Surrogate-model predictions

Calculations on interstitial vanadium complexed with zirconium at the silicon position in alpha-quartz O2Si with ML-estimated hybrid DFT (HSE06) yield a pairing energy (Zr_Si× + vanadium_i× -> (Zr_Si–vanadium_i)×, positive means attraction) of 0.67 eV.

Calculations on the gallium–vacancy pair moving on the sulfur sublattice in SZn (F-43m, no. 216) (zinc-blende, q = +3) with estimated hybrid DFT (HSE06) yield a migration barrier of 1.92 eV.

With ML-hybrid DFT (HSE06), we obtain for diffusion of interstitial vanadium in GeO2 (P42/mnm, no. 136) (rutile, q = +3) a migration barrier of 1.03 eV.

Calculations on a nearest-neighbor Li_i–P_O pair in anatase (O2Ti) with estimated hybrid DFT (HSE06) yield a pairing energy (n-type limit, EF = Ec, positive means attraction) of 0.16 eV.

With ML-predicted hybrid DFT (HSE06), we obtain for a nearest-neighbor O_P–Nb_In pair in InP a pairing energy (neutral defects, positive means attraction) of 0.67 eV.

With surrogate hybrid DFT (HSE06), we obtain for Li on Ga's site next to W on Ga's site in beta-Ga2O3 (C2/m) (remark: shallow levels aren't counted) a charge-state transition level (0/-1) referenced to the VBM of 3.25 eV.

With ML-predicted hybrid DFT (HSE06), we obtain for a nearest-neighbor Na_i–S_O pair in α-Al2O3 a pairing energy (neutral defects, positive means attraction) of 0.35 eV.

With estimated hybrid DFT (HSE06), we obtain for F on O's site next to Nb on Mg's site in MgO (Fm-3m) a pairing energy (EF = Ev + Eg/2, positive means attraction) of -0.81 eV.